Surrogate-model predictions

| formula | functional | remark | ideal work of separation [J/m²] |
|---|---|---|---|
| cubic CsCl(110) grown on antifluorite K2Te(110) | ML-predicted r2SCAN+rVV10 | - | 0.4 |
| hexagonal WB2(0001) grown on hexagonal LaZn5(0001) | ML-predicted r2SCAN+rVV10 | - | 4.1 |
| hexagonal Ti2GaC(0001) grown on high-temperature BaSiO3(001) | ML-predicted r2SCAN+rVV10 | this method failed a lab check: work of separation | 1.1 |
| γ-Li3PO4(110) grown on rhombohedral CaCO3(10-11) | ML-predicted r2SCAN+rVV10 | - | 0.9 |
| C2/m NbAs2(20-1) on R-3c Ni3C(10-14) | ML-predicted r2SCAN+rVV10 | - | 3.3 |
| Pm-3m ScPd3(100) on Pmmn Ag3Sn(100) | ML-predicted r2SCAN+rVV10 | - | 2.7 |
| anti-ThCr2Si2-type Gd2BiO2(001) grown on hexagonal MnSb(10-10) | ML-predicted r2SCAN+rVV10 | - | 1.9 |
| cubic LaMg(110) grown on tetragonal Ga2Te5(121) | ML-predicted r2SCAN+rVV10 | this method failed a lab check: work of separation | 2 |
| W5Si3-type V5Si3(110) grown on face-centered cubic Al(111) | ML-predicted r2SCAN+rVV10 | - | 3.3 |
| B2 NdHg(100) grown on face-centered cubic Rh(111) | ML-predicted r2SCAN+rVV10 | - | 4.1 |
| cubic YIr2(111) grown on cubic HfO2(111) | ML-predicted r2SCAN+rVV10 | this method failed a lab check: work of separation | 1.9 |
| rhombohedral RbSmS2(0001) grown on orthorhombic CsS(101) | ML-predicted r2SCAN+rVV10 | - | 0.5 |
| I4/mmm MoSi2(101) on Ia-3 Y2O3(110) | ML-predicted r2SCAN+rVV10 | this method failed a lab check: work of separation | 1.4 |
| Cmcm CrB(010) on I4/mmm Y2BiO2(103) | ML-predicted r2SCAN+rVV10 | - | 2.4 |
| La(001)/MoSi2(001) (molybdenum disilicide type) interface | ML-predicted r2SCAN+rVV10 | this method has passed no lab check, and failed one on pairs that react | 3.2 |
| P63/mcm Zr5Si3(10-10) on Pm-3m BaMoO3(110) | ML-predicted r2SCAN+rVV10 | - | 2.7 |